# Properties predicted by machine learning for materials that may not exist (not calculations)

crystal; space group; case; theory; result
LaTbYb2S6; P-1; at 300 K; ML-r²SCAN+rVV10; median speed (heat carriers) 2.09 km/s
SnTiYb; No. 47; -; ML-r²SCAN; cohesive energy with spin-orbit coupling 3.83 eV/atom
Ag2BaSe2; No. 139; -; ML-HSE; birefringence 0.138
SmLaSiO5; No. 2; -; ML-r²SCAN with spin–orbit coupling; conduction spin splitting coefficient α 0.0000 eV Å
Cu2RhSr3; No. 65; -; ML-r²SCAN; resistivity times mean free path 21.2 ×10⁻¹⁶ Ω m²
V2Ca3O7; No. 14; -; ML-r²SCAN+U; lead of parallel spins over the best other order -1 meV per magnetic atom
In3Te2; No. 155; -; ML-r²SCAN; mean interband ε2 from 800 to 2500 nm 26.3
Ba2TlF7; No. 14; -; ML-r²SCAN shifted to the HSE06 gap with spin–orbit coupling; refractive index at long wavelengths 1.597
Ga4Zn2TeS3O4; No. 11; -; ML-r²SCAN+rVV10 shifted to the HSE06 gap; refractive index at 589 nm 2.32
BiKCa2S4; No. 42; -; ML-r²SCAN shifted to the HSE06 gap; onset of direct absorption at 10 per μm 2.75 eV
SbGeSe; P21/c; -; ML-r²SCAN shifted to the HSE06 gap; direct absorption at 589 nm 24.6 per μm
RbTaV2O8; No. 12; -; ML-r²SCAN; cohesive energy with spin-orbit coupling 6.08 eV/atom